# Predictions of a model fitted to DFT for materials that may not exist (not calculations)

BaAc3Pb2Br2ClO6 in Amm2
functional: ML-r2SCAN+rVV10
effective mass of electrons: 0.63 m₀

FrCsS in Cm
functional: ML-DFT (r2SCAN)
effective mass of electrons: 0.34 m₀

Ca3O2(PO4) in Cmc2_1
functional: ML-DFT (r2SCAN)
effective mass of electrons: 4.3 m₀

Nb9ZnCdIn8F33 in R-3
functional: ML-DFT (r2SCAN)
effective mass of electrons: 9.2 m₀

C11H10BrNO2 in P2_1
functional: ML-r2SCAN+rVV10
effective mass of electrons: 6.3 m₀

LaRhS3 in Cmcm
functional: ML-DFT (r2SCAN)
effective mass of electrons: 0.75 m₀

SrSn3F12 in P2_1
functional: ML-DFT (r2SCAN)
effective mass of electrons: 1.46 m₀

BiIrCl6 in C2
functional: ML-r2SCAN+rVV10
effective mass of electrons: 2.01 m₀